Provenance: each value below was estimated by a machine-learned model emulating the named method, and none was calculated or measured. Some random noise has been added.

What does surrogate r²SCAN+rVV10 give for the film-substrate work of separation (including relaxation, with the impurity remaining on the surface where it is more stable) of TiN(001) in contact with TiSi₂(001) (C49 structure) across an interface containing O at 11.6 atoms per nm² (remark: this method has passed no lab check, and failed one on pairs that react)? 1.40 J/m2.
The entry for the complex formed by O-site Sb and Sn-site Hf in rutile stannic oxide records the surrogate HSE06 hybrid DFT binding energy (positive if they attract) (between neutral defects) as about -0.3 eV.
At the surrogate HSE06 hybrid DFT level, the binding energy (positive if they attract) (between neutral defects) for a substitutional bismuth impurity complexed with a substitutional bromine impurity in diamond cubic Si is 1.5 eV.
Note that the surrogate r2SCAN meta-GGA relaxed separation work for the Cu(001)/TiSi-ended Ti₅Si₃(101̄1) (Mn5Si3 type) interface with 2.5 O atoms per square nanometre (remark: not checked against measurements) is about 2.09 J/m2.
Turning to the complex formed when a single Zn interstitial joins a vacant site bordered by one Zn in substitutional positions in diamond-cubic Ge (Fd-3m), the surrogate HSE06 hybrid DFT trap binding energy (last interstitial only, all species neutral, positive if trapped) amounts to 4.1 eV.
With the surrogate HSE06 hybrid DFT functional, the binding energy of the complex (positive if bound) for neutral defects for a defect pair of an interstitial Hf atom and an interstitial Cl atom in diamond-cubic germanium (Fd-3m, No. 227) works out to about 0.8 eV.
Here the binding energy (neutral pair from neutral constituents, positive = bound) for Cu_Si–Ge_Si in diamond cubic elemental silicon (Fd-3m) is given by surrogate HSE06 hybrid DFT as about -0.15 eV.
